* BaAlGeN3 [Cc]: ML-r2SCAN meta-GGA heat of formation -0.96 eV atom⁻¹
* Sr2CaZrSe2S5 [I4/mmm]: ML-r2SCAN+rVV10 heat of formation -1.80 eV atom⁻¹
* La2V2Ge3 [Cmmm]: ML-r2SCAN meta-GGA heat of formation -0.65 eV atom⁻¹
* Gd2Ni2Pb [P-3]: ML-r2SCAN meta-GGA heat of formation -0.45 eV atom⁻¹
* BaY4Si5 [P4/mmm]: ML-r2SCAN meta-GGA heat of formation -0.66 eV atom⁻¹
* RbTeV2O6 [Pmn2_1]: ML-r2SCAN+U heat of formation -2.05 eV atom⁻¹
* Cu2ThCl8 [R3]: ML-r2SCAN+U heat of formation -1.47 eV atom⁻¹
* Ca(BF4)F [Pa-3]: ML-r2SCAN+U+rVV10 heat of formation -3.59 eV atom⁻¹